Learned estimates of DFT results for materials that may not exist (not first-principles results).

CrVO4-type titanium orthosilicate, (001) facet / ML-r²SCAN / specific surface energy 1.00 J/m^2
Mn3Ru3IO8 [Ibam, no. 72] / ML-r2SCAN+U / B0 102 GPa
Al2K12O5 [F-43m, no. 216] / ML-r²SCAN / shear modulus G 4.25 GPa
BaAl2Mg3MnIr2 [Amm2] / ML-r²SCAN / bare plasma frequency ωpl 2.74 eV
Mg3Si4Tc4P7W [P2_1/m, no. 11] / ML-HSE / estimated Eg 0.00 eV
PbPt on an amorphous Al2O3 substrate / ML-r²SCAN (remark: a learned potential made the glass; this method failed a lab check) / effective work function 4.16 eV
YLiO2 [P63/mmc], neutral O vacancy, O-rich / ML-r²SCAN / E_form 6.99 eV
barium zinc fluoride [I4_1/a, no. 88], Zn_Ba, in the growth that favours it most / ML-r2SCAN with HSE06 band edges (remark: further charges may be stable) / defect formation enthalpy with the Fermi energy at midgap 1.23 eV
C17H16N2O3 [P-1, no. 2] / ML-r2SCAN+rVV10 (remark: without LO-TO splitting) / highest phonon wavenumber at q = 0 (without LO–TO splitting) 3207 cm-1
monolayer BiOI on Ag(100) / ML-r2SCAN+rVV10 / unrelaxed W_sep 0.50 J/m^2
R-3c AlF3(0001) on Pm-3m LaAlO3(110) / ML-r2SCAN+rVV10 (remark: this method failed a lab check) / work per unit area to separate the interface into two free surfaces 2.37 J/m^2
ScCa3Sb3 [P2_13, no. 198] / ML-HSEsol / total (electronic + ionic) dielectric constant 21.8